Estimated by a model fitted to DFT

A missing O atom paired with an extra, interstitial K atom in baddeleyite-type HfO2 was studied in ML-predicted HSE06, where its fixed-charge binding energy for v_O(-1) + K_i(+1) → v_O–K_i(0) equals 1.16 eV. The first-neighbour pair formed by Re at a site normally held by Si and N at a site normally held by C in 4H-SiC (space group P63mc) was studied in ML-predicted HSE06, where its E_B (neutral) equals 1.79 eV. Within surrogate HSE06, a Sr atom occupying a Zr site beside a Sb atom occupying a Zr site in monoclinic ZrO2 is found to have a complex binding energy, Sb_Zr(-1) + Sr_Zr(-2) → Sb_Zr–Sr_Zr(-3) of -0.16 eV.